Learned estimates of DFT results for known or invented materials

amorphous B56Si35Al9 oxynitride with 40% N by ML-r2SCAN with HSE06's shift (remark: a learned potential made the glass; this method failed a lab check) => refractive index at 633 nm 1.658
amorphous 78.8SnO2–16.4Al2O3–4.8Ga2O3 (mol%) by ML-r2SCAN with HSE06's shift (remark: a learned potential made the glass; this method failed a lab check) => refractive index at 633 nm 1.974
amorphous 52.9SnO2–41.3ZnO–5.8In2O3 (mol%) by ML-r2SCAN with HSE06's shift (remark: a learned potential made the glass; this method failed a lab check) => refractive index at 633 nm 2.080
amorphous 79.5SiO2–18.7B2O3–1.8Al2O3 (mol%) by ML-r2SCAN with HSE06's shift (remark: a learned potential made the glass; this method failed a lab check) => refractive index at 633 nm 1.459
a-Si0.71B0.24Al0.05O0.742N0.742 by ML-r2SCAN with HSE06's shift (remark: a learned potential made the glass; this method failed a lab check) => refractive index at 633 nm 1.740
amorphous 58.5SiO2–12.8B2O3–19.5ZnO–9.1Li2O (mol%) by ML-r2SCAN with HSE06's shift (remark: a learned potential made the glass; this method failed a lab check) => refractive index at 633 nm 1.539
amorphous 71.8SiO2–28.2K2O (mol%) by ML-r2SCAN with HSE06's shift (remark: a learned potential made the glass; this method failed a lab check) => refractive index at 633 nm 1.491
amorphous Ta56Al28Mg16 oxide by ML-r2SCAN with HSE06's shift (remark: a learned potential made the glass; this method failed a lab check) => refractive index at 633 nm 1.947
a-AlTiLaOxNy (Al:Ti:La = 65:21:14, O:N = 50:50) by ML-r2SCAN with HSE06's shift (remark: a learned potential made the glass; this method failed a lab check) => refractive index at 633 nm 2.176
amorphous 70.1HfO2–25.3Al2O3–4.5La2O3 (mol%) by ML-r2SCAN with HSE06's shift (remark: a learned potential made the glass; this method failed a lab check) => refractive index at 633 nm 1.953
amorphous P53Sr47 oxynitride with 5% N by ML-r2SCAN with HSE06's shift (remark: a learned potential made the glass; this method failed a lab check) => refractive index at 633 nm 1.646
a-Si0.91Mg0.09O1.716N0.129 by ML-r2SCAN with HSE06's shift (remark: a learned potential made the glass; this method failed a lab check) => refractive index at 633 nm 1.524
amorphous 62.4GeO2–12.1Bi2O3–22TiO2–3.5La2O3 (mol%) by ML-r2SCAN with HSE06's shift (remark: a learned potential made the glass; this method failed a lab check) => refractive index at 633 nm 1.988
amorphous 77.3PbO–8.3Nb2O5–12.2HfO2–2.2Bi2O3 (mol%) by ML-r2SCAN with HSE06's shift (remark: a learned potential made the glass; this method failed a lab check) => refractive index at 633 nm 2.308
amorphous 78CaO–15ZrO2–7MgO (mol%) by ML-r2SCAN with HSE06's shift (remark: a learned potential made the glass; this method failed a lab check) => refractive index at 633 nm 1.884
amorphous 39.7Al2O3–58.2SiO2–2.1B2O3 (mol%) by ML-r2SCAN with HSE06's shift (remark: a learned potential made the glass; this method failed a lab check) => refractive index at 633 nm 1.574
amorphous 90HfO2–10GeO2 (mol%) by ML-r2SCAN with HSE06's shift (remark: a learned potential made the glass; this method failed a lab check) => refractive index at 633 nm 2.064
amorphous Y42Ba42P16 oxide by ML-r2SCAN with HSE06's shift (remark: a learned potential made the glass; this method failed a lab check) => refractive index at 633 nm 1.857
amorphous Ta41La40Zr19 oxide by ML-r2SCAN with HSE06's shift (remark: a learned potential made the glass; this method failed a lab check) => refractive index at 633 nm 2.091
amorphous 90.5Al2O3–9.5SiO2 (mol%) by ML-r2SCAN with HSE06's shift (remark: a learned potential made the glass; this method failed a lab check) => refractive index at 633 nm 1.667
amorphous Hf46Al31Zr15Lu8 oxide by ML-r2SCAN with HSE06's shift (remark: a learned potential made the glass; this method failed a lab check) => refractive index at 633 nm 1.994
amorphous 52La2O3–48Ta2O5 (mol%) by ML-r2SCAN with HSE06's shift (remark: a learned potential made the glass; this method failed a lab check) => refractive index at 633 nm 2.063
amorphous Si65Ni32B3 oxide by ML-r2SCAN with HSE06's shift (remark: a learned potential made the glass; this method failed a lab check) => refractive index at 633 nm 1.589
amorphous H37N30B18Al15 at 2.581 g/cm³ by ML-r2SCAN with HSE06's shift (remark: a learned potential made the glass; this method failed a lab check) => refractive index at 633 nm 2.084